{"compound": "tetragonal GePtO4", "space_group": "I41md", "system": "neutral missing O atom, O-rich", "method": "ML-DFT-r2SCAN", "energy of formation [eV]": 2.83}
{"compound": "monoclinic Zn4Fe2S7", "space_group": "P2/m", "method": "ML-r2SCAN+U", "shear modulus μ [GPa]": 20.3}